Ta0.68Pb0.32O2.02 glass; ML-r2SCAN meta-GGA (remark: a learned potential made the glass); total dielectric constant (electronic + ionic) 20.7
amorphous Al68Si27Ca5 oxide; ML-r2SCAN meta-GGA (remark: a learned potential made the glass); total dielectric constant (electronic + ionic) 7.32
amorphous Si72Al19Sr5Ge4 oxynitride with 29% N; ML-r2SCAN meta-GGA (remark: a learned potential made the glass); total dielectric constant (electronic + ionic) 6.54
amorphous Ni85Ti15 oxide; ML-r2SCAN meta-GGA (remark: a learned potential made the glass); total dielectric constant (electronic + ionic) 14.7
In0.15Ge0.13Se0.72 glass; ML-r2SCAN meta-GGA (remark: a learned potential made the glass); total dielectric constant (electronic + ionic) 12.2
Ta0.67Al0.33O2.17 glass; ML-r2SCAN meta-GGA (remark: a learned potential made the glass); total dielectric constant (electronic + ionic) 13.8
SiAlOxNy glass (Si:Al = 63:37, O:N = 64:36); ML-r2SCAN meta-GGA (remark: a learned potential made the glass); total dielectric constant (electronic + ionic) 7.12
B0.55Si0.4Sn0.05O1.725 glass; ML-r2SCAN meta-GGA (remark: a learned potential made the glass); total dielectric constant (electronic + ionic) 3.89
Bi0.41Ga0.33Sn0.26O1.63 glass; ML-r2SCAN meta-GGA (remark: a learned potential made the glass); total dielectric constant (electronic + ionic) 18.5
amorphous Cu44Ta30Hf26 oxynitride with 29% N; ML-r2SCAN meta-GGA (remark: a learned potential made the glass); total dielectric constant (electronic + ionic) 20.6
SiLaAlOxNy glass (Si:La:Al = 37:33:30, O:N = 50:50); ML-r2SCAN meta-GGA (remark: a learned potential made the glass); total dielectric constant (electronic + ionic) 15.3
amorphous Pd52Si19Hf15La14 oxide; ML-r2SCAN meta-GGA (remark: a learned potential made the glass); total dielectric constant (electronic + ionic) 14.7
SiZrBaOxNy glass (Si:Zr:Ba = 76:13:11, O:N = 23:77); ML-r2SCAN meta-GGA (remark: a learned potential made the glass); total dielectric constant (electronic + ionic) 11.2
Si0.65B0.22Al0.13O1.825 glass; ML-r2SCAN meta-GGA (remark: a learned potential made the glass); total dielectric constant (electronic + ionic) 3.97
Ga0.67Si0.26B0.07O1.63 glass; ML-r2SCAN meta-GGA (remark: a learned potential made the glass); total dielectric constant (electronic + ionic) 8.3
ZnSiAlOxNy glass (Zn:Si:Al = 81:10:9, O:N = 50:50); ML-r2SCAN meta-GGA (remark: a learned potential made the glass); total dielectric constant (electronic + ionic) 12.7